A fitted model's guesses (not first-principles results).

According to ML-r²SCAN+rVV10, hexagonal MoN(11-20) on top of rhombohedral NiS(10-11) (remark: this method failed a lab check) has a work of separation of 2.45 J/m².
At the ML-r²SCAN+rVV10 level, hexagonal Ti(0001) on top of L10 MnPt(110) (remark: this method failed a lab check) shows a work of separation of 4.75 J/m².
According to ML-r²SCAN+rVV10, rhombohedral CdCN2(01-12) on top of rhombohedral MoS2(0001) (remark: this method failed a lab check) has a work of separation of 0.36 J/m².
At the ML-r²SCAN+rVV10 level, I4/mmm TiAl3(101) on Pnma Sr3SiO(010) (remark: this method failed a lab check) shows a work of separation of 1.58 J/m².